Ge<sub>1−x</sub>Sn<sub>x</sub> (x = 0.125)/Ga heterostructure, coherently strained to (001)-oriented Ge by ML-HSE06 + SOC (remark: this method failed a lab check) => electron barrier from the first layer into the second 0.05 eV
huntite-type LuAl<sub>3</sub>(BO<sub>3</sub>)<sub>4</sub>, Cl atom occupying an O lattice site by ML-hybrid DFT (HSE06) (remark: further charges may be stable) => transition level above valence band (+1/0) 6.02 eV
a-HfO<sub>2</sub> covered by Al<sub>3</sub>Ta by ML-DFT (r2SCAN) (remark: a learned potential made the glass) => unrelaxed work of separation 2.01 J/m²
Ba2Dy2MgMnSn2S12 (space group P1) by ML-hybrid DFT (HSE06) => electronic permittivity 6.30
Pu<sub>2</sub>ZrMn<sub>2</sub>TlO<sub>10</sub> (space group P-1) by ML-DFT (r2SCAN) (remark: without LO-TO splitting) => top optical phonon 692 cm⁻¹
AlZnCr5Bi4Au5 (space group P1) by ML-DFT (r2SCAN) => bulk modulus 81 GPa
Zr<sub>2</sub>(ThN<sub>2</sub>)N<sub>2</sub> (space group P2<sub>1</sub>/c) by ML-DFT (r2SCAN) => bulk modulus 191 GPa
amorphous 54Al<sub>2</sub>O<sub>3</sub>-46Bi<sub>2</sub>O<sub>3</sub> (mol%) by ML-r2SCAN+rVV10 (remark: a learned potential made the glass) => density 6.27 g/cm³
Fe<sub>15</sub>Ge<sub>4</sub>(1 1 1) surface (space group I-43d) by ML-RPBE => adsorption energy of OH by RPBE -0.66 eV
TiSiSe<sub>4</sub> (space group C2/m) by ML-r2SCAN+rVV10 (remark: without LO-TO splitting) => top optical phonon 446 cm⁻¹
Sr<sub>4</sub>Zn<sub>4</sub>Ga<sub>3</sub>BO<sub>14</sub> (space group Fmm2) by ML-r2SCAN+rVV10 => energy of formation -2.39 eV per atom
Pm-3m CuAu3(111) on Fm-3m MgO(100) by ML-r2SCAN+rVV10 with HSE06 band edges (remark: this method failed a lab check) => electron barrier 4.23 eV
BaInAlTe4 (space group P4/nbm), Te vacancy by ML-r2SCAN+rVV10 with HSE06 band edges (remark: further charges may be stable) => transition level above valence band (+1/0) 0.73 eV
Mg<sub>6</sub>As<sub>3</sub>P (space group Ia-3) by ML-r2SCAN+rVV10 => bulk modulus 56 GPa
Cu<sub>6</sub>H<sub>16</sub>Cl<sub>2</sub>N<sub>2</sub> (space group Pccn) by ML-hybrid DFT (HSE06) => estimated band gap 2.19 eV
tetragonal K4S5U (space group I4) by ML-r2SCAN+rVV10 => bulk modulus 25.6 GPa